At the ML-r2SCAN level, NaPbRbS<sub>3</sub> (space group #2) shows a predicted band gap of 1.62 eV.